These calculated values have been blurred a little, so none is exact

monoclinic HfO2, S on O's site next to Sn on Hf's site by approximate HSE06 (remark: a level of S_O–Sn_Hf may be missing) → defect-pair binding energy for S_O(+4) + Sn_Hf(0) → S_O–Sn_Hf(+4) 0.74 eV